Calculated results with some random noise added

At the approximate HSE06 level, sulfur on the oxygen site beside niobium on the hafnium site in monoclinic HfO2 (remark: a level of Nb_Hf–S_O may be missing) shows a neutral-state association energy of 0.22 eV.